Q: What does ML-r²SCAN+U and HSE06 give for ZrMn2Ni2Sn3O14 (R3, no. 146)?
A: The refractive index n is 2.28.

Q: What does ML-HSE give for InGaSe4 (P2/c, no. 13)?
A: The refractive index n is 2.83.

Q: What does ML-HSE give for yttrium orthotantalate (C2/m, no. 12)?
A: The refractive index n is 1.90.

Q: What does ML-HSE give for Ca5TeS4 (I4/m, no. 87)?
A: The refractive index n is 2.19.

Task: estimate the ML-HSE result for LiTiRhGe (F-43m, no. 216).
Answer: refractive index n 4.06

Task: estimate the ML-HSE result for Nb5CoF8 (I-4, no. 82).
Answer: refractive index n 2.60

Q: What does ML-r²SCAN and HSE06 give for CaYbSi2Ge2N7 (Cm)?
A: The refractive index n is 2.15.

Task: estimate the ML-HSE result for Mg2GeO5 (Imm2, no. 44).
Answer: refractive index n 1.572

Q: What does ML-HSE give for Sr3In2Rh2PbS10 (P-1, no. 2)?
A: The refractive index n is 2.74.

Task: estimate the ML-HSE06, of the electrons alone, at long wavelengths result for CuAl5S8 thiospinel.
Answer: refractive index n 2.40

Q: What does ML-r²SCAN and HSE06 give for SrPdWO6 (P-31c, no. 163)?
A: The refractive index n is 2.17.

Q: What does ML-r²SCAN give for Ba3MgPtO6 (R-3c, no. 167)?
A: The refractive index n is 2.08.